# Estimates from a network trained on simulations for real and hypothetical materials (not first-principles results)

When Ni$_{2}$PdCuAl$_{2}$ (P$\bar{6}$m2) is calculated with ML-r2SCAN meta-GGA, the modulus of elasticity in shear is 57 GPa.

When GaFeS$_{3}$ (R$\bar{3}$) is calculated with ML-HSE06 hybrid DFT, the estimated E$_{gap}$ is 1.21 eV.

We ran ML-r2SCAN meta-GGA on amorphous Ta$_{0.51}$La$_{0.38}$Zr$_{0.11}$O$_{2.065}$ (remark: a learned potential made the glass) and found that its static relative permittivity is 21.1.

We ran ML-r2SCAN+rVV10 on gold(111)/calcium zirconate (001) (remark: this method failed a lab check) and found that its work of separation W$_{sep}$ is 0.84 J/m2.

We ran ML-RPBE on a (1 1 1) slab of Au$_{8}$H$_{7}$ (Fm$\bar{3}$m) and found that its E$_{ads}$(H) from RPBE is 0.12 eV.

We ran ML-r2SCAN+rVV10 with HSE06 band edges on V$_{\mathrm{S}}$ in NaLa$_{3}$GeS$_{3}$ (I4$_{1}$32) (growth conditions giving the lowest defect formation energy) (remark: further charges may be stable) and found that its defect formation energy E^f for a mid-gap Fermi level is 0.60 eV.

When a (1 0 2) slab of Au$_{2}$MgTe$_{2}$ (I$\bar{4}$2d) is calculated with ML-r2SCAN+rVV10, the surface energy γ is 0.39 J/m2.

We ran ML-HSE06+SOC on the junction between germanium and Hg$_{0.1875}$Zn$_{0.375}$Mg$_{0.4375}$S grown on GaAs(001) (remark: this method failed a lab check) and found that its conduction-band edge of Hg$_{0.1875}$Zn$_{0.375}$Mg$_{0.4375}$S above that of Ge is -0.11 eV.

When Tl$_{2}$PtBi$_{4}$Se$_{8}$ (P$\bar{1}$) (temperature: 300) is calculated with ML-r2SCAN+rVV10, the Tr(κ$_{L}$)/3 of the isotopically pure material at 300 K (BTE, r2SCAN functional) is 0.50 W/(m·K).

When Mg$_{23}$ZnNb$_{4}$O$_{32}$ (Cm) is calculated with ML-HSE06 hybrid DFT, the estimated E$_{gap}$ is 1.58 eV.

We ran ML-r2SCAN meta-GGA on a (0 1 0) slab of potassium thiogallate (C2/c) and found that its ionization potential is 5.01 eV.

We ran an ML model of a dielectric-dependent hybrid+SOC on β-Al1.5Ga0.5O3/β-Al0.75Ga1.25O3 on β-Ga2O3(001) (remark: this method failed a lab check) and found that its conduction-band edge of β-Al$_{0.75}$Ga$_{1.25}$O$_{3}$ above that of β-Al$_{1.5}$Ga$_{0.5}$O$_{3}$ is -0.64 eV.